Q: What does ML-r²SCAN give for Sr2Mg2Cu3Ag3Sb2 in I-4m2?
A: The predicted electronic band gap is 0.00 eV.